Output of a DFT surrogate for materials that may not exist (not first-principles results).

Within ML-DFT (r2SCAN), N₃S₂SeY₆ [C2/m] is found to have a Debye temperature of 483 K.

Within ML-DFT (r2SCAN), Co₆Cu₆LaSrY₄ [P6₃mc] is found to have a Debye temperature of 264 K.

Ag3MnF8 [R-3] was studied in ML-r2SCAN+U, where its Debye temperature equals 210 K.

Ca₂Se₄SrY [P2/m] was studied in ML-r2SCAN+rVV10, where its Debye temperature equals 324 K.

Within ML-DFT (r2SCAN), Ba₆Cu₃N₅ [P4₂mc] is found to have a Debye temperature of 215 K.

BGa₂Pt₂Sr₂ [C2/m] was studied in ML-DFT (r2SCAN), where its Debye temperature equals 232 K.

IrPdRh [Pmmn] was studied in ML-DFT (r2SCAN), where its Debye temperature equals 392 K.

Within ML-DFT (r2SCAN), Br₂GeNp₂O₁₃Ra [P4] is found to have a Debye temperature of 270 K.

Within ML-DFT (r2SCAN), Ba₂InIr₂Lu₂Ni₄P₄ [P3] is found to have a Debye temperature of 284 K.

Within ML-DFT (r2SCAN), B₄Nb₅Ru₁₀Zn [P4/m] is found to have a Debye temperature of 537 K.

CsNa5S3 [Pmma] was studied in ML-DFT (r2SCAN), where its Debye temperature equals 264 K.

ScIrSi [Pnma] was studied in ML-DFT (r2SCAN), where its Debye temperature equals 427 K.